Machine-learning estimates for real and hypothetical materials.

With ML-r²SCAN+rVV10, we obtain for monolayer SnS on W(110) a unrelaxed work of separation of 3.77 J/m².
Calculations on monolayer HfS2 on Rh(111) with ML-r²SCAN+rVV10 yield a unrelaxed work of separation of 1.64 J/m².
Calculations on Au(111)/HfSe2 monolayer with ML-r²SCAN+rVV10 yield a unrelaxed work of separation of 0.58 J/m².
Calculations on PdBi2/BiOBr monolayer with ML-r²SCAN+rVV10 yield a unrelaxed work of separation of 0.28 J/m².
Calculations on TaS2/MoSi2N4 monolayer with ML-r²SCAN+rVV10 yield a unrelaxed work of separation of 0.32 J/m².
Calculations on Ta2Se/ZrS2 monolayer with ML-r²SCAN+rVV10 yield a unrelaxed work of separation of 0.43 J/m².
With ML-r²SCAN+rVV10, we obtain for PdTe2/α-In2Se3 monolayer (octahedral In down) a unrelaxed work of separation of 0.33 J/m².
With ML-r²SCAN+rVV10, we obtain for monolayer HfSe2 on TiC(100) a unrelaxed work of separation of 0.48 J/m².
Calculations on monolayer PdSe2 on TiSe2 with ML-r²SCAN+rVV10 yield a unrelaxed work of separation of 0.28 J/m².
Calculations on monolayer WS2 on Ag(100) with ML-r²SCAN+rVV10 yield a unrelaxed work of separation of 0.68 J/m².
Calculations on Ir(110)/antimonene monolayer with ML-r²SCAN+rVV10 yield a unrelaxed work of separation of 3.72 J/m².
With ML-r²SCAN+rVV10, we obtain for 1T-TaSe2/GeS monolayer a unrelaxed work of separation of 0.32 J/m².
Calculations on Ir(111)/PtS2 monolayer with ML-r²SCAN+rVV10 yield a unrelaxed work of separation of 1.78 J/m².
Calculations on NiSi2(110)/arsenene monolayer with ML-r²SCAN+rVV10 yield a unrelaxed work of separation of 0.63 J/m².
Calculations on Mg(0001)/MoSe2 monolayer with ML-r²SCAN+rVV10 yield a unrelaxed work of separation of 0.50 J/m².
With ML-r²SCAN+rVV10, we obtain for Cd(10-10)/WS2 monolayer a unrelaxed work of separation of 0.40 J/m².
Calculations on monolayer Bi2Se3 on Zn(0001) with ML-r²SCAN+rVV10 yield a unrelaxed work of separation of 0.45 J/m².
With ML-r²SCAN+rVV10, we obtain for monolayer arsenene on Cr(110) a unrelaxed work of separation of 2.08 J/m².
With ML-r²SCAN+rVV10, we obtain for Pt(100)/antimonene monolayer a unrelaxed work of separation of 2.43 J/m².
With ML-r²SCAN+rVV10, we obtain for Ir(111)/WS2 monolayer a unrelaxed work of separation of 1.19 J/m².
Calculations on W(110)/ZrSe2 monolayer with ML-r²SCAN+rVV10 yield a unrelaxed work of separation of 1.82 J/m².
With ML-r²SCAN+rVV10, we obtain for MoSi2(110)/MoSi2N4 monolayer a unrelaxed work of separation of 0.38 J/m².
With ML-r²SCAN+rVV10, we obtain for Bi(0001)/BiOBr monolayer a unrelaxed work of separation of 0.27 J/m².
With ML-r²SCAN+rVV10, we obtain for monolayer PtSe2 on IrO2(110) a unrelaxed work of separation of 0.77 J/m².